crystal & space group & functional & conduction-band effective mass [m₀] \\
\hline
HfInNaTeSe6 & #5 & ML-r2SCAN+rVV10 & 0.49 \\
P4N3F11 & #8 & ML-r2SCAN+rVV10 & 0.95 \\
NbNa7O6 & #198 & ML-r²SCAN & 0.52 \\
Pt4Sn4V3AlNb2Sc2 & #160 & ML-r²SCAN & 0.94 \\
MgLiCl3 & #161 & ML-r2SCAN+rVV10 & 0.42 \\
C9H10ClF3O & #2 & ML-r2SCAN+rVV10 & 5.8 \\
CeSbO3 & #11 & ML-r2SCAN+U & 1.02 \\
In2Ca2Se5 & #164 & ML-HSE06 with spin-orbit coupling where it matters, over all directions & 0.165 \\
Cd3Mn3Ba2S8 & #6 & ML-r2SCAN+rVV10 & 0.40 \\
Ga2SSe2 & #109 & ML-r2SCAN+rVV10 & 0.38 \\
RbCs2PF6 & #5 & ML-r²SCAN & 1.70 \\
Np2CuAg3I4Cl8 & C2/c & ML-r2SCAN+rVV10 & 18.9 \\
C12H26Br2N2O2 & #2 & ML-r2SCAN+rVV10 & 2.20 \\
AuCd2Li3O6 & #4 & ML-r²SCAN & 2.05 \\
Os2SrNa2O7 & #139 & ML-r²SCAN & 0.83 \\
Pt5Zn3Ca2O15 & #14 & ML-r²SCAN & 2.02 \\
BiAgLiCsBr6 & #5 & ML-r2SCAN+rVV10 & 0.81 \\
C9H12FN3O4 & P-1 & ML-r2SCAN+rVV10 & 7.3 \\
TaCu3Ca2O6 & #12 & ML-r²SCAN & 0.96 \\
MnK2P2O7 & #14 & ML-r2SCAN+U & 0.53 \\
CsKTl2Te2 & Pmc21 & ML-r2SCAN+rVV10 & 0.46 \\
Tc4FeHo4O15 & #140 & ML-r²SCAN & 5.2 \\
Ba6TeSe5 & #12 & ML-r2SCAN+rVV10 & 0.41 \\
Mg4B2S6O25 & P-3 & ML-r²SCAN & 0.60 \\